Machine-learning estimates for real and hypothetical materials (not simulated directly):

At the ML-r2SCAN with hybrid band edges level, a-Pr₀.₈Sr₀.₂O₀.₈₅N₀.₃₇ on a GaN substrate (remark: a learned potential made the glass; this method failed a lab check; 4f levels left out) shows a conduction band offset (insulator minus the semiconductor) of 0.34 eV.

According to ML-r2SCAN, quasi-harmonic to first order, MnCo₂B₂ (space group No. 164) has an average linear CTE at room temperature (r2SCAN) of 10.1 10⁻⁶/K.

According to an ML model of a learned potential, Te-Se-Ge-Sb glass (13 at.% Se, 10 at.% Ge and 9 at.% Sb, balance Te) has a volumetric mass density of 5.49 g/cm3.

According to ML-r2SCAN+rVV10, bilayer SrHI (remark: this method failed a lab check) has a work of separation W_sep of 0.251 J m-2.

According to ML-r2SCAN, from the Fermi surface, Ca₉Ge₃N₂ (space group No. 164) has a directionally averaged Drude plasma energy of 2.18 eV.

According to ML-HSE06+SOC, the junction between AlN and In₀.₃₁₂₅Al₀.₂₅Ga₀.₄₃₇₅N (substrate: InN(0001)) (remark: this method failed a lab check) has a VBO (first layer relative to the second layer) of -0.36 eV.

According to ML-r2SCAN+rVV10, a ZrVTe₅Se₅(201̄) slab (space group No. 10) has a surface energy σ of 0.21 J m-2.

At the ML-r²SCAN level, Ti2MnCu2Sc2 (space group Pmma) shows a compression modulus of 94 GPa.

According to ML-r2SCAN with hybrid band edges, a-Hf₀.₈P₀.₂O₂.₁ on a SiGe₃ substrate (remark: a learned potential made the glass; this method failed a lab check) has a conduction band offset (insulator minus the semiconductor) of 2.71 eV.

According to ML-r2SCAN on a learned potential's paths, beryllium vacancy (V_Be) diffusion in Cd₃BeS₄ (space group No. 121) (ion charge: 2, path: the easiest) has an E_mig of 1.87 eV.

At the ML-r²SCAN level, CdSe(0001̄) contacted by Bi shows an interfacial energy γ of 0.42 J m-2.

At the ML-r2SCAN on a learned potential's paths level, platinum vacancy (V_Pt) diffusion in Pt₄Zn₃Al (space group No. 139) (path: the easiest) shows an E_mig of 2.22 eV.

According to ML-r²SCAN, RbBiBe₂F₈ (space group No. 155) has a valence-band hole effective mass of 11.3 m₀.

At the ML-r2SCAN+rVV10 level, Mo₃Te₅ (space group No. 12) shows a bare plasma frequency ωpl of 1.18 eV.

At the ML-r²SCAN level, Si₂₃.₄Sr₈.₇Y₅.₇O₅₉.₂N₃.₁ glass (remark: a learned potential made the glass) shows a form. energy of -3.06 eV/atom.

According to ML-r²SCAN, a Ga₂SnS(101) slab (space group No. 122) (from the bulk band edges) has an E_vac − E_VBM of 4.76 eV.

At the ML-r2SCAN+rVV10 level, hexagonal TaS₂(0001)/Heusler Co₂MnGe(100), coincidence cell 4 (remark: this method failed a lab check) shows a W_sep of 2.62 J m-2.

At the ML-r2SCAN+rVV10 with HSE06 band edges level, Zr(0001)/MgTiO₃(101̄4) shows a ΦBn of 0.73 eV.

According to ML-r2SCAN and r2SCAN+rVV10, Ba2CaS3 (space group Pnma) has an electronic contribution to the dielectric constant of 4.50.

According to ML-r2SCAN+rVV10, C₁₁H₉NTe₄ (space group No. 2) has a valence-band hole effective mass of 1.93 m₀.

According to ML-r2SCAN with HSE06 band edges, a vacancy on the fluorine sublattice in ScF₃ (space group No. 165) (remark: further charges may be stable) has a (0/+) donor level above the valence band of 7.52 eV.

At the ML-r2SCAN+rVV10 level, W(110)/LaGaO₃(100) (remark: this method failed a lab check) shows a W_sep of 2.37 J m-2.

At the ML-r²SCAN level, a RbTlTeSe₄(111) slab (space group No. 8) (from the bulk band edges) shows an E_vac − E_VBM of 4.60 eV.

According to ML-r2SCAN+rVV10 with HSE06 band edges, spinel ZnAl₂S₄(100) covered by tetragonal HgCdTe₂(100) [zincblende (110)] has a VBO (film relative to the substrate) of 1.89 eV.